Surrogate-model predictions

Formula, Functional, Remark, Result
tetragonal Hf3Si2(100) on top of face-centered cubic Rh(111), surrogate r2SCAN+rVV10, -, separation work 5 J/m^2
Pt(001) on Li3PO4(110) (lithiophosphate structure), surrogate r2SCAN+rVV10, this method failed a lab check: a work of adhesion's change between two substrates, ideal work of separation (W_sep) 0.7 J/m^2
α-Al(110) on top of cubic HfB12(110), surrogate r2SCAN+rVV10, -, separation work 2.9 J/m^2
cubic ScS(100) on top of orthorhombic InI(010), surrogate r2SCAN+rVV10, this method failed a lab check: work of separation, separation work 0.5 J/m^2
Fm-3m Ag(111) on C2/c LuNbO4(110), surrogate r2SCAN+rVV10, this method failed a lab check: work of separation, separation work 0.8 J/m^2
P4/nmm SmSF(001) on P63/mmc Li3As(10-10), surrogate r2SCAN+rVV10, -, separation work 0.6 J/m^2
cubic VH2(110) on top of hexagonal Hf(0001), surrogate r2SCAN+rVV10, -, separation work 3.6 J/m^2
trigonal CaI2(0001) on top of hexagonal SrAgP(0001), surrogate r2SCAN+rVV10, -, separation work 0.4 J/m^2
orthorhombic CaSnO3(100) on top of orthorhombic perovskite NaMgF3(001), surrogate r2SCAN+rVV10, -, separation work 2.1 J/m^2
fluorite-type PtIn2(110) on top of antifluorite Na2Te(110), surrogate r2SCAN+rVV10, this method failed a lab check: work of separation, separation work 0.7 J/m^2
P-3m1 SrMg2As2(0001) on Cmcm La3TaO7(110), surrogate r2SCAN+rVV10, -, separation work 0.9 J/m^2
tetragonal ZrH2(101) on top of hexagonal NiSb(10-11), surrogate r2SCAN+rVV10, -, separation work 2.2 J/m^2
rhombohedral B(11-20) on top of cubic Y2Ti2O7(110), surrogate r2SCAN+rVV10, -, separation work 1.8 J/m^2
hexagonal SrPd5(0001) on top of hexagonal Cr2AlC(0001), surrogate r2SCAN+rVV10, -, separation work 5.1 J/m^2
Im-3m Mo(110) on P-6m2 InSe(0001), surrogate r2SCAN+rVV10, this method failed a lab check: work of separation, separation work 1.7 J/m^2
cubic V3Si(100) on top of cubic CoSi2(111), surrogate r2SCAN+rVV10, -, separation work 4 J/m^2